| Formula | Symmetry | Case | Method | Migration barrier [eV] |
|---|---|---|---|---|
| ScN2 | I4/mmm | Sc migration by the vacancy mechanism, path: the easiest | ML-r2SCAN on a learned potential's paths | 1.61 |
| BLaPt2 | P6222, hexagonal | vacancy-mediated platinum self-diffusion, path: the easiest | ML-r2SCAN on a learned potential's paths | 1.31 |
| cubic double perovskite strontium nickel molybdate | - | vacancy-mediated oxygen self-diffusion, ion charge: -2, path: the easiest | ML-r2SCAN+U on a learned potential's paths | 1.01 |
| NaS2Zr | R-3m, rhombohedral | diffusion of interstitial sulfur, path: the easiest | ML-r2SCAN+rVV10 on a learned potential's paths | 0.48 |
| Ba3InIr | P21/c, monoclinic | vacancy-mediated indium self-diffusion, path: the easiest | ML-r2SCAN on a learned potential's paths | 1.39 |
| Br3In2Na11O9Pd | Pm, monoclinic | vacancy-mediated indium self-diffusion, ion charge: 2, path: the easiest | ML-r2SCAN on a learned potential's paths | 1.55 |
| Al6B5As3O21 | I-42m | O migration by the vacancy mechanism, charge: -2, path: the easiest | ML-r2SCAN on a learned potential's paths | 1.45 |
| C30H28Cu2N6O12 | P-1, triclinic | diffusion of interstitial hydrogen, ion charge: 2, path: the easiest | ML-r2SCAN on a learned potential's paths | 0.61 |